Estimates from a network trained on simulations.

NOF3 (trifluoramine oxide) (space group P-3m1)
functional: ML-r2SCAN+rVV10
v_m: 1.83 km s⁻¹

Sr2NiP2 (space group C2/m)
functional: ML-r2SCAN
v_m: 3.32 km s⁻¹

La2Co3IrSb4 (space group P-4m2)
functional: ML-r2SCAN
v_m: 2.59 km s⁻¹

GdAuGe (space group P-62m)
functional: ML-r2SCAN
v_m: 2.37 km s⁻¹

Hf6ZnAl (space group Pmmm)
functional: ML-r2SCAN
v_m: 2.54 km s⁻¹

TaCoAu (space group I4mm)
functional: ML-r2SCAN
v_m: 2.51 km s⁻¹

Rb6Dy9Pb3Br14 (space group Pnnm)
functional: ML-r2SCAN+rVV10
v_m: 1.75 km s⁻¹

CsCu(SO4)(OH) (space group P2_1/m)
functional: ML-r2SCAN+rVV10
v_m: 2.17 km s⁻¹

Sm6PdGa (space group Pm-3)
functional: ML-r2SCAN
v_m: 1.74 km s⁻¹

Ti3Ta2Mn7 (space group Immm)
functional: ML-r2SCAN
v_m: 3.51 km s⁻¹

PbLaAgTe3 (space group Pnma)
functional: ML-r2SCAN+rVV10
v_m: 1.76 km s⁻¹

BaMnAgN (space group P4/nmm)
functional: ML-r2SCAN
v_m: 2.27 km s⁻¹

Ag2CuNbO4 (space group P2/m)
functional: ML-r2SCAN
v_m: 2.24 km s⁻¹

La2NiP3 (space group Fmmm)
functional: ML-r2SCAN
v_m: 3.57 km s⁻¹

NdTe4In8 (space group I4/mmm)
functional: ML-r2SCAN
v_m: 1.71 km s⁻¹

YCoCuSi2 (space group I-4m2)
functional: ML-r2SCAN
v_m: 4.34 km s⁻¹

YBeO2 (space group P4/mmm)
functional: ML-r2SCAN
v_m: 5.10 km s⁻¹

Pd3Cu2 (space group I4/mmm)
functional: ML-r2SCAN
v_m: 2.49 km s⁻¹

Ca4MgCu3 (space group Pmm2)
functional: ML-r2SCAN
v_m: 2.56 km s⁻¹

ordered PbSe0.875S0.125 (space group P-1)
functional: ML-r2SCAN+rVV10
v_m: 1.83 km s⁻¹

ordered RuGe0.2Si0.8 (space group P4/mmm)
functional: ML-r2SCAN
v_m: 3.73 km s⁻¹

Rb3Ca5Hf3MgF7 (space group I4/mcm)
functional: ML-r2SCAN
v_m: 2.58 km s⁻¹

KP4Ge10 (space group Cmcm)
functional: ML-r2SCAN+U
v_m: 2.66 km s⁻¹

NdAl4Co4Ge4 (space group I-43m)
functional: ML-r2SCAN
v_m: 3.83 km s⁻¹

CeOs4S12 (space group Im-3)
functional: ML-r2SCAN
v_m: 3.72 km s⁻¹

CeAu2In4 (space group Pnma)
functional: ML-r2SCAN
v_m: 2.00 km s⁻¹

La2As3PIr2 (space group I-4)
functional: ML-r2SCAN
v_m: 2.71 km s⁻¹

Zr2Ag3Au2 (space group Cmmm)
functional: ML-r2SCAN
v_m: 2.04 km s⁻¹

Sr2Ag2TeSeF2 (space group P4mm)
functional: ML-r2SCAN
v_m: 2.30 km s⁻¹

La3Cr8Ag2Pt3 (space group C2)
functional: ML-r2SCAN
v_m: 2.30 km s⁻¹

Hf2AuP (space group Cmcm)
functional: ML-r2SCAN
v_m: 2.43 km s⁻¹

Sc4CO2N (space group I4/mmm)
functional: ML-r2SCAN
v_m: 6.54 km s⁻¹